C$_{16}$H$_{26}$N$_{2}$O$_{7}$ in P1, triclinic by ML-r²SCAN and r²SCAN+rVV10 => ε(0) 3.77
potassium hexatitanate in C2/m, monoclinic by ML-r²SCANh => ε(0) 31.0
PbRb$_{4}$O$_{3}$ in Pbca, orthorhombic by ML-r²SCAN+U and PBEsol+U => ε(0) 9.6
GdTlTe$_{2}$ in R-3m, rhombohedral by ML-r²SCAN and r²SCAN+rVV10 => ε(0) 20.8